Formula & Space group & Functional & Birefringence at 589 nm \\
\hline
KHg(CN)$_2$Cl & No. 63 & ML-r²SCAN+rVV10 shifted to the HSE06 gap & 0.17 \\